Na<sub>2</sub>Sr<sub>2</sub>HgSb<sub>2</sub>P<sub>2</sub> [Cm, monoclinic] was studied in ML-r2SCAN+rVV10, where its phonon free energy F<sub>ph</sub>(50 K) equals 23.6 meV atom⁻¹.
Within ML-DFT-r2SCAN, Ru<sub>5</sub>AlSi [P4/mmm, tetragonal] is found to have a reflection dip wavelength λ<sub>dip</sub> of 490 nm.
Within ML-DFT-r2SCAN, CuGaSeS [I2<sub>1</sub>2<sub>1</sub>2<sub>1</sub>, orthorhombic] is found to have a phonon zero-point energy E<sub>ZP</sub> of 34.3 meV atom⁻¹.
Niobium-site manganese (Mn<sub>Nb</sub>) in Au<sub>3</sub>NbTe<sub>4</sub> [P-43m, cubic] was studied in ML-DFT-HSE06 (remark: further charges may be stable), where its transition level ε(0/-1) measured down from the CBM equals 1.27 eV.
non-crystalline yttrium niobium oxynitride (Y<sub>0.5</sub>Nb<sub>0.5</sub>O<sub>0.979</sub>N<sub>0.68</sub>) was studied in ML-r2SCAN+rVV10 (remark: a learned potential made the glass), where its average cation coordination number equals 5.77.
Within ML-DFT-HSE06, Ca<sub>4</sub>RhTi<sub>3</sub>O<sub>12</sub> [C2/m, monoclinic] is found to have an electronic polarizability α<sub>e</sub> of 33.8 Å³ per formula unit.
Cs<sub>2</sub>SrGeO<sub>4</sub> [I-42m, tetragonal] was studied in ML-DFT-r2SCAN, where its bulk/shear modulus ratio equals 3.05.
Within ML-DFT-r2SCAN, Ca<sub>2</sub>La<sub>2</sub>MgTi<sub>3</sub>S<sub>12</sub> [C2/c, monoclinic] is found to have a Froehlich coupling parameter of the electron polaron of 2.79.